# Approximate values from a learned model (not calculations)

amorphous Ge33Sb9Te47In11 was studied in ML-r²SCAN+rVV10 (remark: a learned potential made the glass), where its density equals 5.71 g/cm^3.
Within ML-r²SCAN+rVV10, amorphous Si58Ti22Zr20 oxide (remark: a learned potential made the glass) is found to have a density of 3.07 g/cm^3.
amorphous Co79B16Ga5 was studied in ML-r²SCAN (remark: a learned potential made the glass), where its density equals 8.47 g/cm^3.
66In2O3·34Al2O3 glass was studied in ML-r²SCAN+rVV10 (remark: a learned potential made the glass), where its density equals 5.78 g/cm^3.
Within ML-r²SCAN+rVV10, amorphous In18Sb7Te75 (remark: a learned potential made the glass) is found to have a density of 5.81 g/cm^3.
Sb53Se25S22 glass was studied in ML-r²SCAN+rVV10 (remark: a learned potential made the glass), where its density equals 5.10 g/cm^3.
Within ML-r²SCAN+rVV10, 75.8TiO2·21.1La2O3·3.1Ta2O5 glass (remark: a learned potential made the glass) is found to have a density of 5.15 g/cm^3.
49ZrO2·32HfO2·19TiO2 glass was studied in ML-r²SCAN+rVV10 (remark: a learned potential made the glass), where its density equals 6.53 g/cm^3.
Ge23Sb45Te27Se5 glass was studied in ML-r²SCAN+rVV10 (remark: a learned potential made the glass), where its density equals 5.80 g/cm^3.
Ag27Ge23S50 glass was studied in ML-r²SCAN+rVV10 (remark: a learned potential made the glass), where its density equals 4.79 g/cm^3.
non-crystalline Co79Zr21 was studied in ML-r²SCAN (remark: a learned potential made the glass), where its density equals 8.30 g/cm^3.
40.8Y2O3·59.2BaO glass was studied in ML-r²SCAN+rVV10 (remark: a learned potential made the glass), where its density equals 5.18 g/cm^3.
Within ML-r²SCAN+rVV10, amorphous Hf73Mo27 oxide (remark: a learned potential made the glass) is found to have a density of 7.99 g/cm^3.
amorphous P48W46Hf6 oxide was studied in ML-r²SCAN+rVV10 (remark: a learned potential made the glass), where its density equals 4.35 g/cm^3.
Within ML-r²SCAN+rVV10, 98.5SiO2·1.5Y2O3 glass (remark: a learned potential made the glass) is found to have a density of 2.30 g/cm^3.
amorphous Y53Ca47 oxide was studied in ML-r²SCAN+rVV10 (remark: a learned potential made the glass), where its density equals 4.08 g/cm^3.